Machine-learning estimates, not calculations

{"formula": "R3m NiS(02-21) on Fm-3m Ac(111)", "xc": "ML-r²SCAN+rVV10", "interfacial work of separation [J/m²]": 3.05}